ML-HSE06 hybrid DFT gives a substitutional Se impurity at the P site in trigonal HoLi$_3$P$_2$ in P-3m1 (remark: further charges may be stable; 4f levels left out) a charge-state transition level (0/+) referenced to the VBM of 0.60 eV.

ML-r2SCAN with HSE06 band edges gives a substitutional Hf impurity at the Pb site in monoclinic Pb$_3$GeO$_5$ in P2$_1$ (remark: further charges may be stable) a charge-state transition level (0/+) referenced to the VBM of 2.86 eV.

ML-HSE06 hybrid DFT predicts that a substitutional O impurity at the As site in chalcopyrite BeGeAs$_2$ (remark: further charges may be stable) has a charge-state transition level (0/+) referenced to the VBM of 0.03 eV.

ML-DD-RSH-CAM gives a H interstitial in orthorhombic caesium thiocyanate (CsSCN) in Pnma (remark: further charges may be stable) a charge-state transition level (0/+) referenced to the VBM of 3.92 eV.

ML-DD-RSH-CAM predicts that a Nb interstitial in tetragonal yttrium orthoniobate (YNbO$_4$) in I4$_1$/a (remark: further charges may be stable) has a charge-state transition level (0/+) referenced to the VBM of 4.96 eV.

ML-DD-RSH-CAM predicts that a Sb-on-In antisite in orthorhombic Al$_3$InSb$_4$ in Pnnm (remark: further charges may be stable) has a charge-state transition level (0/+) referenced to the VBM of 0.84 eV.

ML-HSE06 hybrid DFT gives a La-on-Sr antisite in tetragonal Al$_2$La$_2$SrO$_7$ in I4/mmm (remark: further charges may be stable) a charge-state transition level (0/+) referenced to the VBM of 4.41 eV.

ML-HSE06 hybrid DFT predicts that a vacant O site in cubic GePo$_2$O$_6$ in Pa-3 (remark: further charges may be stable) has a charge-state transition level (0/+) referenced to the VBM of 2.69 eV.

ML-HSE06 hybrid DFT predicts that interstitial Li in WO3 in Pbcn (remark: further charges may be stable) has a charge-state transition level (0/+) referenced to the VBM of 2.91 eV.

ML-r2SCAN with HSE06 band edges predicts that a substitutional Al impurity at the Mg site in trigonal Zn$_2$MgN$_2$ in P-3m1 (remark: further charges may be stable) has a charge-state transition level (0/+) referenced to the VBM of 1.44 eV.

ML-r2SCAN with HSE06 band edges predicts that a H interstitial in orthorhombic SnGe$_3$O$_8$ in Immm (remark: further charges may be stable) has a charge-state transition level (0/+) referenced to the VBM of 3.25 eV.

ML-HSE06 hybrid DFT predicts that a substitutional Pd impurity at the N site in orthorhombic GaInN$_2$ in Pmc2$_1$ (remark: further charges may be stable) has a charge-state transition level (0/+) referenced to the VBM of 1.20 eV.

ML-r2SCAN+rVV10 with HSE06 band edges predicts that a Mn-on-Sn antisite in monoclinic SnMn$_2$S$_4$ in P2$_1$/c (remark: further charges may be stable) has a charge-state transition level (0/+) referenced to the VBM of 0.43 eV.

ML-HSE06 hybrid DFT predicts that a substitutional Cl impurity at the O site in orthorhombic magnesium tellurite molybdate (MgMoTeO$_6$) in P2$_1$2$_1$2 (remark: further charges may be stable) has a charge-state transition level (0/+) referenced to the VBM of 3.03 eV.

ML-HSE06 hybrid DFT gives a H interstitial in tetragonal GaCd$_2$AgS$_4$ in I-42m (remark: further charges may be stable) a charge-state transition level (0/+) referenced to the VBM of 2.04 eV.

ML-HSE06 hybrid DFT predicts that a Gd interstitial in rhombohedral Mg$_2$Gd$_2$O$_5$ in R-3m (remark: further charges may be stable) has a charge-state transition level (0/+) referenced to the VBM of 4.92 eV.

ML-r2SCAN with HSE06 band edges predicts that a substitutional C impurity at the Al site in triclinic AlGa$_3$O$_6$ in P-1 (remark: further charges may be stable) has a charge-state transition level (0/+) referenced to the VBM of 4.02 eV.

ML-HSE06 hybrid DFT gives a substitutional Ga impurity at the Cu site in cubic WSnCu$_6$S$_8$ in F-43m (remark: further charges may be stable) a charge-state transition level (0/+) referenced to the VBM of 1.03 eV.

ML-r2SCAN with HSE06 band edges gives a substitutional Li impurity at the Mg site in tetragonal Ga$_2$MgSiN$_4$ in I-42m (remark: further charges may be stable) a charge-state transition level (0/+) referenced to the VBM of 0.30 eV.

ML-HSE06 hybrid DFT predicts that a substitutional N impurity at the S site in tetragonal Bi$_2$OS$_2$ in P4/nmm (remark: further charges may be stable) has a charge-state transition level (0/+) referenced to the VBM of 0.17 eV.

ML-r2SCAN with HSE06 band edges predicts that an O interstitial in cubic V$_2$Nb$_2$Mn$_4$ZrO$_{15}$ in Pa-3 (remark: further charges may be stable) has a charge-state transition level (0/+) referenced to the VBM of 0.62 eV.

ML-HSE06 hybrid DFT gives a substitutional F impurity at the O site in orthorhombic MgBi$_2$O$_5$ in Pbca (remark: further charges may be stable) a charge-state transition level (0/+) referenced to the VBM of 1.64 eV.

ML-HSE06 hybrid DFT gives a Ti interstitial in rhombohedral SnTi$_3$Nd$_4$O$_{14}$ in R-3m (remark: further charges may be stable; 4f levels left out) a charge-state transition level (0/+) referenced to the VBM of 4.15 eV.

ML-r2SCAN+rVV10 with HSE06 band edges predicts that an Ir interstitial in tetragonal BeHg$_4$Se$_5$ in I-4 (remark: further charges may be stable) has a charge-state transition level (0/+) referenced to the VBM of 0.52 eV.

ML-HSE06 hybrid DFT gives a vacant O site in triclinic WCu$_2$O$_4$ in P-1 (remark: further charges may be stable) a charge-state transition level (0/+) referenced to the VBM of 1.09 eV.

ML-HSE06 hybrid DFT predicts that a substitutional C impurity at the Bi site in cubic antiperovskite BiSr$_3$N (remark: further charges may be stable) has a charge-state transition level (0/+) referenced to the VBM of 0.17 eV.

ML-r2SCAN with HSE06 band edges gives a substitutional Tb impurity at the Li site in cation-ordered rock-salt trilithium niobate (remark: further charges may be stable; 4f levels left out) a charge-state transition level (0/+) referenced to the VBM of 4.57 eV.

ML-r2SCAN+rVV10 with HSE06 band edges gives La on Ca's site in Ca2MgAs2 in Cmc21 (remark: further charges may be stable) a charge-state transition level (0/+) referenced to the VBM of 1.85 eV.

ML-HSE06 hybrid DFT predicts that a substitutional Co impurity at the Cu site in monoclinic CdCu$_2$GeSe$_2$S$_2$ in C2 (remark: further charges may be stable) has a charge-state transition level (0/+) referenced to the VBM of 0.98 eV.

ML-r2SCAN+rVV10 with HSE06 band edges predicts that a substitutional F impurity at the O site in orthorhombic Ra$_3$GeO in Pnma (remark: further charges may be stable) has a charge-state transition level (0/+) referenced to the VBM of 0.51 eV.

ML-DD-RSH-CAM predicts that interstitial H in CsAg5Te3 in P42/mnm (remark: further charges may be stable) has a charge-state transition level (0/+) referenced to the VBM of 0.60 eV.

ML-HSE06 hybrid DFT gives an O interstitial in orthorhombic plumbic oxide (PbO$_2$) in Cmcm (remark: further charges may be stable) a charge-state transition level (0/+) referenced to the VBM of 0.96 eV.